compound & method & interface energy per unit area [J m⁻²] \\
\hline
Co2Si on In2AsP(001) & ML-r2SCAN & 1.37 \\
ZrOs/ZnO (10$\bar{1}$0) stack & ML-r2SCAN & -1.21 \\
MgCu$_{2}$/O-terminated diamond (110) stack & ML-r2SCAN & -0.12 \\
YAu/CdTe (001) stack & ML-r2SCAN & -0.44 \\
Sc$_{2}$Sb/AlGaN$_{2}$ (000$\bar{1}$) stack & ML-r2SCAN & -0.71 \\
TiOs/Si (001) stack & ML-r2SCAN & 1.21 \\
RhSb/c-BN (001) stack & ML-r2SCAN & 5.01 \\
BeAu/SiGe (110) stack & ML-r2SCAN & 0.83 \\
NbN on 4H-SiC(0001) & ML-r2SCAN & -0.13 \\
Sc$_{5}$Si$_{3}$/CdSe (10$\bar{1}$0) stack & ML-r2SCAN & -1.02 \\
YIn$_{3}$/BAs (001) stack & ML-r2SCAN & 0.24 \\
Hf$_{5}$Si$_{3}$/c-BN (110) stack & ML-r2SCAN & 3.16 \\
VNi$_{2}$Ga/InGaAs$_{2}$ (001) stack & ML-r2SCAN & 0.69 \\
PdGa5 on InGaAs2(110) & ML-r2SCAN & 0.47 \\
TiRu/GaSb (001) stack & ML-r2SCAN & 1.05 \\
MoSi2 on ZnSe(001) & ML-r2SCAN & 2.07 \\
ZrRu on InAlAs2(110) & ML-r2SCAN & 0.65 \\
Mg/H-terminated diamond (111) stack & ML-r2SCAN & -0.27 \\
HfNi$_{2}$Ga/β-Ga$_{2}$O$_{3}$ (001) stack & ML-r2SCAN & 0.02 \\
ScGe on N-terminated diamond(001) & ML-r2SCAN & 1.13 \\
Zr$_{3}$In/Cd$_{2}$SeTe (001) stack & ML-r2SCAN & -0.41 \\
CuAl$_{2}$/O-terminated diamond (110) stack & ML-r2SCAN & -3.83 \\
V$_{3}$Ge/GaSb (110) stack & ML-r2SCAN & 1.08 \\
IrSn on N-terminated diamond(111) & ML-r2SCAN & 4.55 \\
Sc$_{2}$Pt/InP (001) stack & ML-r2SCAN & -0.73 \\
CoSi$_{2}$/AlGaN$_{2}$ (0001) stack & ML-r2SCAN & 1.45 \\
VIr$_{3}$/InP (001) stack & ML-r2SCAN & 0.84 \\
Cu/BAs (001) stack & ML-r2SCAN & 1.14 \\
Fe/AlSb (001) stack & ML-r2SCAN & 3.36 \\
FeB$_{4}$/CdS (000$\bar{1}$) stack & ML-r2SCAN & 1.66 \\
Pt$_{3}$Zn/GaP (001) stack & ML-r2SCAN & 0.19 \\
TiIr$_{3}$/GaN (10$\bar{1}$0) stack & ML-r2SCAN & 1.84 \\